| compound | symmetry | case | theory | remark | result |
|---|---|---|---|---|---|
| monoclinic Ca$_5$BiTe$_6$ | C2/m | - | ML-r2SCAN+rVV10 | - | bulk modulus 40.9 GPa |
| orthorhombic La$_2$Ti$_2$Nb$_2$B$_8$C$_3$ | Cmm2 | - | ML-r2SCAN | - | predicted band gap 0.00 eV |
| amorphous Ga52La43Y5 oxynitride with 40% N | - | - | ML-HSE06 | a learned potential made the glass | predicted gap with tail states 3.29 eV |
| amorphous aluminum yttrium strontium boron oxynitride (Al$_{0.51}$Y$_{0.26}$Sr$_{0.15}$B$_{0.08}$O$_{1.127}$N$_{0.199}$) | - | - | ML-r2SCAN with HSE06's shift | a learned potential made the glass; this method failed a lab check | predicted Tauc gap 4.63 eV |
| orthorhombic AuPtGe$_2$ | Cmcm | - | ML-r2SCAN | - | bulk modulus 125 GPa |
| Cs3Nb2I9 | P63/mmc | - | ML-r2SCAN+U+rVV10 and HSE06 | - | static dielectric constant 7.3 |
| orthorhombic Ni$_5$Sc$_3$ | Cmmm | (110) facet | ML-r2SCAN | - | work function 3.53 eV |
| hexagonal WRe$_3$Ru$_2$B$_9$ | P6$_3$mc | - | ML-r2SCAN | - | plasma frequency 3.51 eV |